Estimated by a model fitted to DFT

1. TaNi3(100) on a CaSb2O6(10-11) substrate: ML-predicted r2SCAN+rVV10 (remark: this method failed a lab check: work of separation) separation work 2.6 J/m^2
2. Sr(001)/lithium metasilicate-structured Li2SiO3(100): ML-predicted r2SCAN+rVV10 (remark: this method failed a lab check: a work of adhesion's change between two substrates) ideal work of separation (W_sep) 0.3 J/m^2